Estimated by a model fitted to DFT

crystal; symmetry; case; functional; remark; result
bixbyite In2O3; Ia-3; Ga on In's site next to P on In's site; ML-estimated DFT-HSE06; -; binding energy Eb (Ga_In^{×} + P_In^{••} -> (Ga_In–P_In)^{••}, positive = bound) 0.29 eV
monoclinic HfO2; P21/c; interstitial Li next to interstitial Mn; estimated DFT-HSE06; -; binding energy Eb (Li_i^{•} + Mn_i′ -> (Li_i–Mn_i)^{×}, positive = bound) 0.56 eV
rock-salt TiN; Fm-3m, cubic; vacancy-mediated I diffusion on the N sublattice; ML-DFT-r2SCAN; -; migration barrier 3.72 eV
beta-Si3N4; -; Ge-Zr pair (Ge_Si–Zr_Si); estimated DFT-HSE06; shallow levels aren't counted; transition level (0/−2) above Ev 4.39 eV
diamond cubic Si; Fd-3m; interstitial N next to interstitial Ni; ML-estimated DFT-HSE06; shallow levels aren't counted; donor level (+1/0) above Ev 0.5 eV
HfZrO4; Pc; Na on Zr's site next to interstitial Be, an ordered alloy; ML-DFT-HSE06; -; binding energy Eb (Fermi level at the host's own trapped hole's level, positive = bound) 0.25 eV
InP; F-43m; Sc migration by the interstitial mechanism, zinc-blende, charge +3; surrogate DFT-r2SCAN; -; migration barrier 1.59 eV
Cu2O; Pn-3m; Li on Cu's site next to interstitial Cl; ML-predicted DFT-HSE06; -; binding energy Eb (Fermi energy at the conduction band edge, positive = bound) 0.4 eV
GeO2; P42/mnm; Mn migration by the interstitial mechanism, rutile, charge +2; ML-estimated DFT-r2SCAN; -; migration barrier 0.47 eV
4H-SiC; -; As-Ru pair (As_Si–Ru_C); surrogate DFT-HSE06; -; binding energy Eb (neutral pair from neutral constituents, positive = bound) 1.85 eV
diamond-cubic Ge; Fd-3m; P on Ge's site next to Zn on Ge's site; ML-DFT-HSE06; -; binding energy Eb (P_Ge^{•} + Zn_Ge′′ -> (P_Ge–Zn_Ge)′, positive = bound) 0.9 eV
rutile SnO2; P42/mnm; Ba on Sn's site next to Ta on Sn's site; ML-estimated DFT-HSE06; -; binding energy Eb (neutral pair from neutral constituents, positive = bound) 2.77 eV